Task: estimate the ML-HSE06 result for the point defect Al(Sn) in ordered Sn0.75Ge0.25O2 (Immm, No. 71) (remark: further charges may be stable).
Answer: transition level above valence band (+1/0) 0.28 eV

Task: estimate the ML-r²SCAN+rVV10 result for a film of CaWO4(001) [I41/a] on CdS(110) [F-43m] (remark: this method failed a lab check).
Answer: work of separation 0.45 J/m²

Task: estimate the ML-r²SCAN+rVV10 result for CH3CsN2O (P212121, No. 19).
Answer: electron effective mass 0.72 electron masses

Q: What does ML-r²SCAN give for Sr3Ga8 (Immm, No. 71)?
A: The formation energy is -0.53 eV per atom.